Within ML-r2SCAN, SrPd2(VO4)3 (R-3c) is found to have a predicted band-gap energy of 0.00 eV.
Within ML-r2SCAN, Y₃Mg₅₀Zr (C2/m, monoclinic) is found to have a predicted band-gap energy of 0.00 eV.
Within ML-r2SCAN, CsKReF₆ (P-31c, trigonal) is found to have an E_form of -2.76 eV/atom.
Ba2LiCaH7 (Cc) was studied in ML-r²SCAN+rVV10, where its predicted band-gap energy equals 3.03 eV.
Within an ML model of a dielectric-dependent hybrid+SOC, a KTaO₃/NaNbO₃ heterostructure on a (001) K₀.₅Ag₀.₅TaO₃ substrate (remark: this method failed a lab check) is found to have a band offset CBM(NaNbO₃) − CBM(KTaO₃) of -0.38 eV.
PbSn₃O₈ (P-42₁m, tetragonal) was studied in ML-r²SCAN, with HSE06's ε∞, where its static relative permittivity equals 13.3.
Within ML-r²SCAN+rVV10 with HSE06 band edges, the 1L-PdS₂/Ti(0001) interface (remark: this method failed a lab check) is found to have an E_c − E_F at the interface of 1.38 eV.
Within ML-r²SCAN+rVV10 with HSE06 band edges, an orthorhombic CsPbBr₃(010)/SrMoO₃(110) [Pm-3m] junction is found to have a band offset VBM(CsPbBr₃) − VBM(SrMoO₃) of -0.12 eV.